At the ML-hybrid DFT (HSE06) level, Sc2Si2O7 in C2/c shows an ε∞ of 3.12.
At the ML-hybrid DFT (HSE06) level, Ag2Ca2O6Te in C2/m shows an ε∞ of 3.36.
At the ML-DFT (r2SCAN) level, B3CsGa2Li2O9 in P2/c shows an ε∞ of 2.62.
According to ML-DFT (r2SCAN), Hf2KO6Rb3 in Pmc21 has an ε∞ (r2SCAN) of 3.06.
According to ML-DFT (r2SCAN), CaNb2O6 in Pbcn has an ε∞ (r2SCAN) of 4.33.
According to ML-HSE06, on the structure from r²SCAN, C4Ge2O18Sn3 in P-1 has a high-frequency dielectric constant (HSE06) of 2.98.
According to ML-hybrid DFT (HSE06), Ni3OF5 in Amm2 has an ε∞ of 2.85.
According to ML-DFT (r2SCAN), Na2S3Zr in C2/m has an ε∞ of 5.52.
At the ML-HSE06, on the structure from r²SCAN+U+rVV10 level, Sr2TiMnNbO8 in C2 shows an ε∞ of 5.00.
At the ML-DFT (r2SCAN) level, Fe2O21Si8Sr2 in Pm shows an ε∞ of 2.66.
At the ML-r²SCANh level, AlAsS4 in P222 shows an ε∞ of 3.92.
According to ML-HSE06, on the structure from r²SCAN, Cr4GeHfNi3O23Ra5 in P-1 has an ε∞ of 4.08.